* P-3m1 Ta2C(0001) on I41/a BaAu2O4(110): ML-r²SCAN+rVV10 (remark: this method failed a lab check) W_sep 5.97 J/m^2
* SrS2(100)/ZrH2(101) interface: ML-r²SCAN+rVV10 (remark: this method failed a lab check) W_sep 1.48 J/m^2
* Fm-3m BaTe(100) on P42/mnm CoGa3(001): ML-r²SCAN+rVV10 (remark: this method failed a lab check) W_sep 0.95 J/m^2
* NiGe(001)/Nb3B2(100) interface: ML-r²SCAN+rVV10 (remark: this method failed a lab check) W_sep 3.99 J/m^2
* Cu(111)/YGe3(010) interface: ML-r²SCAN+rVV10 (remark: this method failed a lab check) W_sep 2.87 J/m^2
* Cu(111)/CaSe(100) interface, fit 2: ML-r²SCAN+rVV10 (remark: this method failed a lab check) W_sep 0.93 J/m^2
* GdNbO4(010)/CrO2(110) interface: ML-r²SCAN+rVV10 (remark: this method failed a lab check) W_sep 1.11 J/m^2
* SiS2(010)/Tl2PtCl6(111) interface: ML-r²SCAN+rVV10 (remark: this method failed a lab check) W_sep 0.21 J/m^2
* Ba2ZrO4(001)/CaAgP(10-10) interface: ML-r²SCAN+rVV10 (remark: this method failed a lab check) W_sep 1.01 J/m^2
* Pt2Si(101)/CuS(0001) interface: ML-r²SCAN+rVV10 (remark: this method failed a lab check) W_sep 1.68 J/m^2
* cubic GaN(110)/Hf2Te(001) interface: ML-r²SCAN+rVV10 (remark: this method failed a lab check) W_sep 1.51 J/m^2
* Co2Si(100)/Ba2HfS4(001) interface: ML-r²SCAN+rVV10 (remark: this method failed a lab check) W_sep 1.80 J/m^2
* PtCoO2(01-12)/SnTe(100) interface, fit 2: ML-r²SCAN+rVV10 (remark: this method failed a lab check) W_sep 1.10 J/m^2
* ZrIr3(100)/FeRh(110) interface: ML-r²SCAN+rVV10 (remark: this method failed a lab check) W_sep 5.17 J/m^2
* Cmce Ga(001) on F-43m AlSb(110): ML-r²SCAN+rVV10 (remark: this method failed a lab check) W_sep 0.89 J/m^2
* Pa-3 CoS2(100) on F-43m GaAs(111)B: ML-r²SCAN+rVV10 (remark: this method failed a lab check) W_sep 0.95 J/m^2
* Fm-3m TaC(100) on P-6m2 WN(0001): ML-r²SCAN+rVV10 (remark: this method failed a lab check) W_sep 4.54 J/m^2
* TiC(100)/TeO2(100) interface: ML-r²SCAN+rVV10 (remark: this method failed a lab check) W_sep 0.73 J/m^2
* Yb3Si5(10-10)/CuGaSe2(110) interface: ML-r²SCAN+rVV10 (remark: this method failed a lab check) W_sep 1.38 J/m^2
* LaFeO3(110)/Cr2AlC(0001) interface: ML-r²SCAN+rVV10 (remark: this method failed a lab check) W_sep 2.69 J/m^2
* Fm-3m CaTe(100) on F-43m BAs(110): ML-r²SCAN+rVV10 (remark: this method failed a lab check) W_sep 0.39 J/m^2
* Fm-3m CsF(100) on R-3 La4Ti3O12(0001): ML-r²SCAN+rVV10 (remark: this method failed a lab check) W_sep 0.90 J/m^2
* NbP(103)/CoGe(100) interface: ML-r²SCAN+rVV10 (remark: this method failed a lab check) W_sep 2.69 J/m^2
* ZnWO4(010)/Al(100) interface, fit 3: ML-r²SCAN+rVV10 (remark: this method failed a lab check) W_sep 1.04 J/m^2
* Fe3Si(111)/GaAs(110) interface: ML-r²SCAN+rVV10 (remark: this method failed a lab check) W_sep 2.54 J/m^2
* R3m MoS2(0001) on Pnma CaZrO3(010): ML-r²SCAN+rVV10 (remark: this method failed a lab check) W_sep 0.49 J/m^2
* Ni3Sn4(100)/YF3(111) interface: ML-r²SCAN+rVV10 (remark: this method failed a lab check) W_sep 0.79 J/m^2
* ScAl3(110)/SrTiN2(001) interface: ML-r²SCAN+rVV10 (remark: this method failed a lab check) W_sep 1.48 J/m^2
* rhombohedral GeTe(11-20)/SnO2(101) interface, fit 2: ML-r²SCAN+rVV10 (remark: this method failed a lab check) W_sep 1.02 J/m^2
* HgI2(001)/SiSe2(100) interface: ML-r²SCAN+rVV10 (remark: this method failed a lab check) W_sep 0.12 J/m^2
* Ti2GaN(0001)/SiO2(101) (P4_12_12) interface: ML-r²SCAN+rVV10 (remark: this method failed a lab check) W_sep 3.38 J/m^2
* Pm-3m NiAl(110) on Fd-3m Si(111): ML-r²SCAN+rVV10 (remark: this method failed a lab check) W_sep 2.70 J/m^2